Crystal, Symmetry, System, Functional, Remark, Result
Zr₃Sc₈V₁₄C₂₀, P4mm, -, ML-r2SCAN meta-GGA, -, worst-axis ρ0λ 45.1 ×10⁻¹⁶ Ω m²
MnAsPtO₆, P4₂/mnm, -, ML-r2SCAN+U, -, hole eff. mass (c direction) 3.8 m₀
Ti₁₀V₂In₉Mo₂, I4/mmm, -, ML-r2SCAN meta-GGA, -, reflectivity (633 nm) 55.4 %
Ca₂Pt₄GeGa₃, I4cm, -, ML-r2SCAN meta-GGA, -, unscreened intraband plasma energy 4.30 eV
ErRh3Si2, Imma, -, ML-r2SCAN meta-GGA, -, C33 334 GPa
CsNaDyNi₂WO₈, P-1, -, ML-HSE06 hybrid DFT, 4f moments left out, energy change from FM to the most stable non-FM ordering -5 meV per magnetic atom
yttrium niobate, C2/c, "Nb-on-Y antisite defect, under the most favorable growth conditions for the defect", ML-r2SCAN with HSE06 band edges, further charges may be stable, "E_f(q = -1, EF = E_VBM) 6.14 eV"
C₁₃H₂₀ClSO₄, P-1, -, ML-r2SCAN+rVV10 shifted to the HSE06 gap, -, index of refraction n for 589 nm light 1.71
TaNi15Pd18W2, Cmmm, -, ML-r2SCAN meta-GGA, -, "ε″ (interband, 5 eV) 6.16"
B₈Mn₁₅TlSb₁₆, Cm, -, ML-r2SCAN+rVV10, -, highest magnetic moment on any atom 3.61 μ_B
K2Ca2USe6, C2/m, at 300 K, ML-r2SCAN+rVV10, -, median phonon group velocity (heat-carrying modes) 1.75 km/s
Y₂Ru₂In, C2/c, -, ML-r2SCAN meta-GGA, -, average interband contribution to Im(ε) in the 800–2500 nm range 33.9
CaPd₃Pt₄Se₄S₈, P3₁, -, ML-r2SCAN+rVV10, -, ΔHf (incl. SOC) -0.62 eV/atom
In3AsSSe2, Cm, -, ML-r2SCAN+rVV10 and r2SCAN, -, "ωLO,max 330 cm⁻¹"
Na₂CrF₈, C2/m, -, ML-r2SCAN meta-GGA, -, highest spin moment in any atom-centred sphere 1.29 μ_B
MnRuIr2, I4/mmm, -, ML-r2SCAN meta-GGA, -, worst-axis ρ0λ 14.4 ×10⁻¹⁶ Ω m²
AlZnZr₂Sb₂, I4mm, -, ML-r2SCAN meta-GGA, -, "ε″ (interband, 3 eV) 17.5"
NiIrO₄, Cmmm, -, ML-HSE06 hybrid DFT, -, estimated lowest direct bandgap 0.73 eV
Sr₂Zr₂TaMo, P4/nmm, -, ML-r2SCAN meta-GGA, -, magnon band width 300 meV
La₄AlSi₃, Pmm2, -, ML-r2SCAN meta-GGA, -, RMS Fermi velocity 3.45 ×10⁵ m/s
ordered In₀.₅Ga₀.₅Pd₃, Cmmm, -, ML-r2SCAN meta-GGA, -, ρ·λ 15.0 ×10⁻¹⁶ Ω m²
Lu2SnS5, Pmmn, neutral S vacancy, ML-r2SCAN meta-GGA, -, change in net magnetic moment per vacancy -0.003 μ_B
LuZr₂Mn₂PdAu₇, P4mm, -, ML-r2SCAN meta-GGA, -, current spin polarisation P 5 %
RaIF, P4/nmm, -, ML-r2SCAN+rVV10, -, phonon zero-point energy EZP 22.0 meV atom⁻¹